Machine-learning estimates, not calculations

Formula	Method	Remark	W$_{sep}$ [J m-2]
Sc(0001) on WC-ended W2C(110) (ζ-Fe2N structure)	ML-estimated r2SCAN+rVV10	this method has passed no lab check, and failed one on pairs that react	4.36
film of titanium nitride (001) on calcium stannate (001)	ML-estimated r2SCAN+rVV10	this method failed a lab check: a work of adhesion's change between two substrates	2.03
C2/m Nb6C5(110) on P63/m Nb3S4(11-20)	ML-estimated r2SCAN+rVV10	-	2.01
nickel(100) [Fm$\bar{3}$m] on titanium monoboride (001) [Pnma]	ML-estimated r2SCAN+rVV10	-	4.34
cesium(111) [Im$\bar{3}$m] on LiGa(111) [Fd$\bar{3}$m]	ML-estimated r2SCAN+rVV10	-	0.36
dinickel germanide (100) [Pnma] on NdZn(100) [Pm$\bar{3}$m]	ML-estimated r2SCAN+rVV10	-	3.33
Ir$_2$Si(010) [Pnma] on barium molybdate (001) [I4$_1$/a]	ML-estimated r2SCAN+rVV10	this method failed a lab check: work of separation	0.79
LaPb$_3$(100) [Pm$\bar{3}$m] on calcium molybdate (101) [I4$_1$/a]	ML-estimated r2SCAN+rVV10	this method failed a lab check: work of separation	0.95